Surrogate-model predictions for materials that may not exist

ML-r²SCAN run on amorphous gallium lanthanum tungsten tin oxide (La/(Ga+La+W+Sn) = 0.23, W/(Ga+La+W+Sn) = 0.18, Sn/(Ga+La+W+Sn) = 0.12) (remark: a learned potential made the glass) finished: ε_s = 14.7
ML-r²SCAN+rVV10 with HSE06 band edges run on Ru(11-20) contact to single-layer PtTe2 (remark: this method failed a lab check) finished: n-type SBH = 1.21 eV
ML-r²SCAN with hybrid band edges run on interface between amorphous Ga0.9Mg0.1O1.45 and single-layer MoSe2 (remark: a learned potential made the glass; this method failed a lab check) finished: electron barrier height = -0.01 eV
ML-r²SCAN run on titanium [P63/mmc, No. 194], isolated Mg impurity finished: enthalpy of solution from the pure element = 0.65 eV
ML-r²SCAN+rVV10 run on C18H12N6NiS4 (110) [P-1, No. 2] finished: VBM depth below vacuum = 5.22 eV
ML-r²SCAN+rVV10 with HSE06 band edges run on CoSi2(111) contact to single-layer phosphorene (remark: this method failed a lab check) finished: n-type SBH = 0.56 eV
an ML model of a dielectric-dependent hybrid+SOC run on interface of SrZr0.25Hf0.75O3 with PbHf0.5Sn0.5O3 on a (001) GdScO3 substrate (remark: this method failed a lab check) finished: CBO (PbHf0.5Sn0.5O3 − SrZr0.25Hf0.75O3) = -1.88 eV
ML-r²SCAN run on PCo (001) [Cmcm, No. 63] finished: γ_surf = 1.21 J/m2
ML-r²SCAN run on Na2Ga [C2221] finished: plasma energy = 1.93 eV
ML-r²SCAN+rVV10 with HSE06 band edges run on P4/mbm Mo3B2(201) on P42/nmc HfO2(001) (remark: this method failed a lab check) finished: n-type SBH = 1.88 eV
ML-r²SCAN+rVV10 with HSE06 band edges run on film of XeIF7(001) on BP(100) finished: VBO (XeIF7 − BP) = -2.10 eV
ML-r²SCAN+rVV10 run on amorphous Te-P (28 at.% P, balance Te) (remark: a learned potential made the glass) finished: formation energy E_f = 0.17 eV atom⁻¹